# Learned estimates of DFT results for possibly hypothetical materials (not simulated directly)

When thulium tantalum manganese phosphide (Tm2Ta12Mn15P10) in Cmme is calculated with ML-r²SCAN (remark: 4f moments left out), the slope of ln(magnetic moment) vs. ln(volume) is 2.57.

When Ba4Bi3B2Pt2Au2 in P-6 is calculated with ML-r²SCAN, the root mean square (RMS) electron velocity on the Fermi surface is 4.58 ×10⁵ m/s.

When intermetallic Nb6Cr5Fe6Co2 in P3m1 is calculated with ML-r²SCAN, the resistivity × MFP along the best axis is 23.2 ×10⁻¹⁶ Ω m².

We ran ML-r2SCAN+U on VOF in C2/m (absolute temperature 300 K) and found that its median phonon group velocity (heat-carrying modes) is 3.72 km s⁻¹.

When lanthanum strontium aluminum germanide (La4SrAl5Ge) in P-6m2 is calculated with ML-r²SCAN, the reflectance at 650 nm is 55.6 %.

When AlAs/AlAs0.6875P0.3125 on InP(110) is calculated with ML-HSE06 + spin-orbit coupling, the predicted energy gap of the second layer is 1.64 eV.

We ran ML-r²SCAN on intermetallic In3FeCu2Pd6 in Immm and found that its abs. cross section per particle volume (small sphere in water, 700–1350 nm) is 4.69 μm²/μm³.

When cesium lithium francium fluoride (CsLiFr2F4) in P2/m is calculated with ML-r2SCAN shifted to the HSE06 gap, the real refractive index (589 nm) is 1.56.

When calcium vanadium oxide (Ca3V2O7) in Cmc21 is calculated with ML-r2SCAN+U, the volume magnetization μ_0M is 0.019 T.

We ran ML-r2SCAN+rVV10 and r2SCAN on chalcopyrite AgGaTe2 and found that its maximum e_33 over all directions is 0.09 C/m².

When CH4TlBr3 in P1 is calculated with ML-r2SCAN+rVV10, the average volume per atom is 20.0 Å3/atom.

We ran ML-r²SCAN on platinum strontium niobium oxide (Pt2SrNbO6) in C2/m and found that its resistivity–mean free path product along the worst axis is 331 ×10⁻¹⁶ Ω m².

We ran ML-r²SCAN on SrMn2PW7N9 in Cmcm and found that its speed of sound (longitudinal) is 5.89 km s⁻¹.

We ran ML-r²SCAN on ErOF in P4/nmm and found that its mass per unit volume is 8.78 g/cm^3.

When potassium iron nickel oxide (K4FeNiO6) in C2 is calculated with ML-r2SCAN+U, the vibrational free energy at 298 K is 20 meV/atom.

We ran ML-r2SCAN+rVV10 shifted to the HSE06 gap on lithium indium aluminum selenide (Li2InAlSe4) in I-4 and found that its real part of the refractive index for E ∥ c at 589 nm is 2.37.

We ran ML-r²SCAN on Cu3Au2Pt in Cm and found that its cohesion energy is 4.12 eV atom⁻¹.

When bismuth scandium sulfide (BiSc8S4) in I4/m is calculated with ML-r2SCAN+rVV10, the electronic density of states at the Fermi level N(E_F) is 0.493 per eV per atom.

When KSr2As2Ir4 in P-4m2 is calculated with ML-r²SCAN, the DOS at E_F is 0.403 per eV per atom.

We ran ML-r²SCAN on platinum gold fluoride (PtAuF6) in P-1 and found that its predicted band-gap deformation potential dE_g/d ln V is -0.06 eV.

We ran ML-r²SCAN on intermetallic Cr3Mn2 in P4/mmm and found that its interband part of Im ε(ω) at a photon energy of 0.75 eV is 20.5.

When intermetallic Li2Sn3 in Cmce is calculated with ML-r²SCAN, the reflectance at the local minimum of the reflection spectrum is 66.2 %.

We ran ML-r2SCAN+U and HSE06 on CoSi(BO3)2 in R-3 and found that its wavenumber ν̃ of the most intense IR line is 1324 cm^-1.

We ran ML-r²SCAN on cobalt selenide (Co2Se3) in R-3 and found that its interband part of Im ε(ω) at a photon energy of 0.75 eV is 25.2.